# Machine-learning estimates for possibly hypothetical materials

1. Zr₂Cu/GaAs (001) metal-semiconductor junction: ML-r2SCAN with HSE06 band edges (remark: this method failed a lab check) Schottky barrier to the conduction band 0.4 eV
2. cubic ordered Ga₀.₂₅Al₀.₇₅Sb (space group P-43m, no. 215), Si_Al defect: ML-DD-RSH-CAM (remark: further charges may be stable) (+/0) charge transition level above the VBM 1.2 eV
3. La3Rh2Cd3 (space group P-62m), (10-10) surface: an ML model of the study of adsorption in HSE06+D4 (starting from r2SCAN's structures) E_ads of H₂O (HSE06+D4) -0.8 eV
4. amorphous Ta₀.₄₁Si₀.₂₉Hf₀.₂₆Ti₀.₀₄O₂.₂₁: ML-r2SCAN with HSE06's shift (remark: a learned potential made the glass; this method failed a lab check) estimated optical gap E_opt from Tauc extrapolation 4.8 eV